Estimates from a network trained on simulations for known or invented materials (not simulated directly):

With ML-DFT-r2SCAN, we obtain for RuIn2Sn (P42/mnm) a lowest of the three principal unscreened plasma energies of 1.97 eV.

Calculations on YSnSi (#62) with ML-DFT-r2SCAN yield a lowest of the three principal unscreened plasma energies of 3.28 eV.

With ML-DFT-r2SCAN, we obtain for AlPt<sub>3</sub>P (#107) a lowest of the three principal unscreened plasma energies of 3.74 eV.

With ML-DFT-r2SCAN, we obtain for Zr<sub>2</sub>Ti<sub>3</sub>Ta (#166) a lowest of the three principal unscreened plasma energies of 2.86 eV.

Calculations on Ca<sub>2</sub>Ir<sub>3</sub>ZrSi<sub>4</sub> (#115) with ML-DFT-r2SCAN yield a lowest of the three principal unscreened plasma energies of 2.16 eV.

With ML-DFT-r2SCAN, we obtain for TiPt<sub>5</sub>Be<sub>4</sub> (#123) a lowest of the three principal unscreened plasma energies of 5.26 eV.

With ML-DFT-r2SCAN, we obtain for La2Si2NiSb2RuRh2 (P4/nmm) a lowest of the three principal unscreened plasma energies of 2.23 eV.

With ML-DFT-r2SCAN, we obtain for Cu<sub>4</sub>Si<sub>3</sub>BW<sub>4</sub> (#146) a lowest of the three principal unscreened plasma energies of 2.50 eV.

Calculations on GeRh (#65) with ML-DFT-r2SCAN yield a lowest of the three principal unscreened plasma energies of 2.61 eV.

Calculations on LaMgPdGa<sub>2</sub> (#44) with ML-DFT-r2SCAN yield a lowest of the three principal unscreened plasma energies of 4.19 eV.

With ML-DFT-r2SCAN, we obtain for Mg<sub>10</sub>Zn<sub>2</sub>Ga<sub>5</sub> (#107) a lowest of the three principal unscreened plasma energies of 5.29 eV.

With ML-DFT-r2SCAN, we obtain for Ta<sub>44</sub>VB<sub>90</sub> (#12) a lowest of the three principal unscreened plasma energies of 4.61 eV.